Properties predicted by machine learning for known or invented materials.

Q: What does ML-DFT (r2SCAN) give for AuSn on Ge(001)?
A: The interface energy per unit area is 0.66 J m-2.

Q: What does ML-DFT (r2SCAN) give for orthorhombic Ni2Sb3W (space group Pnma)?
A: The bulk modulus K is 120 GPa.